# Output of a DFT surrogate for possibly hypothetical materials (not calculations)

| crystal | space group | case | method | remark | result |
|---|---|---|---|---|---|
| SmF3 | P6_3/m | - | ML-r²SCAN | - | electronic permittivity 2.47 |
| Hf2VCN2 | P-4m2 | Va_N⁰, nitrogen chemical potential at its upper limit | ML-r²SCAN | - | formation energy 3.06 eV |
| CaLaMn2O10 | R-3m | - | ML-r²SCAN | - | formation energy -1.89 eV per atom |
| amorphous silicon tantalum magnesium oxide (Si0.48Ta0.38Mg0.14O2.05) | - | - | ML-HSE06 | a learned potential made the glass | estimated gap with tail states 4.97 eV |
| Rb2CrCl5 | I4mm | - | ML-r2SCAN+U+rVV10 | - | estimated band gap 2.47 eV |
| Nb | Im-3m | dilute-limit Sn incorporation | ML-r²SCAN | - | heat of solution from its element -0.80 eV |
| Ca3Ga7Cu2 | R-3m | - | ML-r²SCAN | - | plasma frequency 5.25 eV |
| KGaFe2Si14H16 | P312 | - | ML-r²SCAN | - | mean electron effective mass 1.12 electron masses |
| BiY2Ag2 | P4/mbm | - | ML-r²SCAN | - | plasma frequency 3.26 eV |
| Zr3WReRhSi3 | Pm | (011)-oriented surface | ML-r²SCAN | - | surface energy 2.37 J/m² |
| HoVB4 | Cmmm | Va_B⁰, boron chemical potential at its upper limit | ML-r²SCAN | - | formation energy 3.02 eV |
| amorphous Al63Si37 oxynitride with 22% N | - | - | ML-HSE06 | a learned potential made the glass | estimated gap with tail states 4.45 eV |
| SiGe (96.875% Ge)/tin heterostructure grown on AlP(001) | - | - | ML-HSE06 + SOC | this method failed a lab check | electron barrier from the first layer into the second -0.38 eV |
| ScPd2Ga/CdZnTe2 (001) contact | - | - | ML-r2SCAN with HSE06 band edges | this method failed a lab check | electron barrier 0.47 eV |
| RbKBa4O5 | P2/m | - | ML-r2SCAN and r2SCAN+rVV10 | - | static dielectric constant 20.7 |
| amorphous Sn0.6Ge0.4O2 on 4H-SiC | - | - | ML-r2SCAN with hybrid band edges | a learned potential made the glass; this method failed a lab check | electron barrier -1.57 eV |